Calculated results with some random noise added

At the approximate HSE06 hybrid DFT level, As on Ga's site next to Be on Ga's site in zinc-blende GaAs in F-43m shows a binding energy (positive if they attract) (between neutral defects) of 1.01 eV. At the approximate HSE06 hybrid DFT level, interstitial H next to interstitial H in HfO2 in Pca21 shows a binding energy (positive if they attract) (H_i(-1) + H_i(-1) → H_i–H_i(-2)) of 0.38 eV. At the approximate HSE06 hybrid DFT level, a N dopant on an O site next to a S dopant on an O site in monoclinic Ga₂O₃ shows a binding energy (positive if they attract) (N_O(-1) + S_O(0) → N_O–S_O(-1)) of 0.62 eV. At the approximate HSE06 hybrid DFT level, Ca on La's site next to a vacancy of La in rhombohedral LaAlO3 in R-3c (remark: the host may rearrange around Ca_La–v_La(+1); a lower state of Ca_La–v_La(+1) may be missing) shows a binding energy (positive if they attract) (Ca_La(0) + v_La(+1) → Ca_La–v_La(+1)) of 1.09 eV. According to approximate HSE06 hybrid DFT, P on Si's site next to a vacancy of O in HfSiO4 in I41/amd has a binding energy (positive if they attract) (P_Si(-1) + v_O(-2) → P_Si–v_O(-3)) of 2.07 eV. According to approximate HSE06 hybrid DFT, B on C's site next to B on Si's site in 3C-SiC in F-43m has a binding energy (positive if they attract) (B_C(0) + B_Si(-1) → B_C–B_Si(-1)) of 0.26 eV. At the approximate HSE06 hybrid DFT level, an As dopant on a N site next to a Be dopant on a Ga site in GaN (remark: As_N–Be_Ga can rearrange into a lower defect) shows a binding energy (positive if they attract) (between neutral defects) of 1.45 eV. According to approximate HSE06 hybrid DFT, an Al dopant on a Zn site next to a F dopant on an O site in ZnO has a binding energy (positive if they attract) (between neutral defects) of -1.07 eV. At the approximate HSE06 hybrid DFT level, a Mo dopant on an In site next to a Si dopant on an In site in bixbyite In₂O₃ shows a binding energy (positive if they attract) (between neutral defects) of 0.09 eV. According to approximate HSE06 hybrid DFT, a Hf dopant on a Si site next to a N dopant on an O site in alpha-quartz SiO₂ has a binding energy (positive if they attract) (Hf_Si(0) + N_O(+1) + h⁺ → Hf_Si–N_O(+2)) of 1.56 eV. At the approximate HSE06 hybrid DFT level, a Si dopant on a Ga site next to a Te dopant on a P site in GaP shows a binding energy (positive if they attract) (Fermi level at the valence band's top) of -0.51 eV. At the approximate HSE06 hybrid DFT level, In on Si's site next to interstitial H in diamond cubic Si in Fd-3m shows a binding energy (positive if they attract) (Fermi level at the conduction band's bottom) of 0.28 eV. At the approximate HSE06 hybrid DFT level, an Al dopant on a Zr site next to H at an interstitial site in monoclinic ZrO₂ in P2₁/c shows a binding energy (positive if they attract) (Fermi level at the conduction band's bottom) of 0.56 eV. At the approximate HSE06 hybrid DFT level, a B dopant on a Si site next to a B dopant on a Si site in zinc-blende Si₀.₅Ge₀.₅ (alloy in an ordered configuration) (remark: B_Si–B_Si(-2) can rearrange into a lower defect; B_Si(-1) can rearrange into a lower defect) shows a binding energy (positive if they attract) (Fermi level at mid-gap) of -0.29 eV. At the approximate HSE06 hybrid DFT level, a La dopant on an Al site next to the O self-interstitial in corundum (Al₂O₃) shows a binding energy (positive if they attract) (Fermi level at the conduction band's bottom) of 0.64 eV. At the approximate HSE06 hybrid DFT level, a Cl dopant on a S site next to a missing S atom in 2H-MoS₂ in P6₃/mmc shows a binding energy (positive if they attract) (between neutral defects) of 0.72 eV.